These calculated values have been blurred a little, so none is exact

Calculations on substitutional Sn on the Si sublattice paired with a Li_i interstitial in α-quartz SiO2 with approximate HSE06 yield a fixed-charge binding energy (q = +1) of 0.14 eV. With approximate HSE06, we obtain for F on O's site next to interstitial H in sapphire (Al2O3) a binding energy (positive if they attract) (F_O(+1) + H_i(+1) → F_O–H_i(+2)) of -0.15 eV.